Machine-learning estimates, not calculations

compound	method	remark	separation work [J/m^2]
NbAu₂(112̄0) [P6/mmm] on CaSe(100) [Fm3̄m]	estimated r²SCAN+rVV10	this method failed a lab check: work of separation	1.3
R3m NiS(11-20) on I-42d ZnCN2(110)	estimated r²SCAN+rVV10	this method failed a lab check: work of separation	0.43
V₈N(100) [P4₂/mnm] on PdHg(111) [P4/mmm]	estimated r²SCAN+rVV10	-	3.71
P6/mmm HfB2(10-11) on P-3m1 Ti2O(10-10)	estimated r²SCAN+rVV10	-	4.49
AuSn₄(001) [Ccce] on NbAs₂(101̄) [C2/m]	estimated r²SCAN+rVV10	-	1.19
Pm-3m PrHg(110) on P42/mnm SnO2(100)	estimated r²SCAN+rVV10	this method failed a lab check: work of separation	2.83
Fe(110) [Im3̄m] on BaCO₃(101) [Pnma]	estimated r²SCAN+rVV10	this method failed a lab check: work of separation	0.66
NdSe₂(100) [P2₁/c] on TaBO₄(110) [I4₁/amd]	estimated r²SCAN+rVV10	-	0.7
HfN(100) [Fm3̄m] on LiGa(111) [Fd3̄m]	estimated r²SCAN+rVV10	-	1.24
P4/nmm BiOI(001) on Fm-3m Na2S(111)	estimated r²SCAN+rVV10	-	0.25
Fm-3m PbS(110) on Ia-3 Mg3P2(110)	estimated r²SCAN+rVV10	-	1.12
NbAs₂(201̄) [C2/m] on WN(0001) [P6̄m2]	estimated r²SCAN+rVV10	-	3.76